A fitted model's guesses for known or invented materials.

Formula & Theory & Remark & Gravimetric density [g cm⁻³] \\
\hline
melt-quenched amorphous Te-Ge-Sb-As (29 at.% Ge, 14 at.% Sb and 9 at.% As, balance Te) & ML-r²SCAN+rVV10 & a learned potential made the glass & 5.56 \\